Estimates, from a fitted model

Columns: ML-estimated in-plane lattice constant [Å]; ML-estimated volume per atom [Å³]; ML-estimated bulk modulus [gigapascals]; ML-estimated room-temperature thermal conductivity [W/(cm K)]; ML-estimated temperature of fusion [kelvins]
Mn$_{2}$TiSb$_{2}$ (space group No. 164) = 4.30 20 57 0.060 1300
Fe$_{3}$In$_{0.92}$Ge$_{0.08}$N$_{0.76}$ (space group No. 221) = 4.14 12.2 160 0.068 1300
Ca$_{3.61}$Lu$_{0.39}$Bi$_{3}$ (space group No. 220) = 10.0 32 41 0.0081 1600
WMoVHfTa (space group No. 229) = 3.66 17.0 200 0.281 2300
Ce21Mn8Bi7C12 (space group Fm-3m) = 11.7 22 68 0.0149 1500
Pr5Mo2C5 (space group P4/ncc) = 8.8 18.0 110 0.0419 1900
LaAu0.97As0.2Sb1.8 (space group P4/nmm) = 4.53 26 74 0.122 1400
Mn$_{3}$Ni$_{0.94}$H$_{0.06}$N$_{0.87}$ (space group No. 221) = 3.85 11.5 140 0.117 1400
TlKI$_{4}$ (space group No. 88) = 8.8 43 11 0.00363 550
Mn$_{2}$Ce$_{2}$O$_{7}$ (space group No. 227) = 8.2 12.0 180 0.0452 2000
SnZnK$_{2}$Te$_{4}$ (space group No. 121) = 8.8 33 18 0.0073 1000
Pr$_{0.01}$La$_{0.49}$Sr$_{0.4}$Ca$_{0.1}$FeO$_{3}$ (space group No. 167) = 4.68 11.7 150 0.0498 1700
In$_{25}$Sr$_{6}$S$_{27}$ (space group No. 221) = 7.4 25 40 0.0095 1100
Tb$_{0.05}$Y$_{0.95}$Mn$_{3.24}$Zn$_{14.77}$In$_{3.99}$ (space group No. 227) = 11.9 16.9 80 0.149 1000
Ni$_{4}$MnDy (space group No. 216) = 6.9 14.0 140 0.201 1500
Al$_{2}$TeS$_{4}$ (space group No. 87) = 8.1 23 24 0.0161 1200